Estimated by a model fitted to DFT

Within surrogate HSE06, Ti on Zr's site next to Y on Zr's site in HfZrO4 [Pc] (an ordered alloy) is found to have a binding energy at E_F = the conduction band's bottom of -0.28 eV.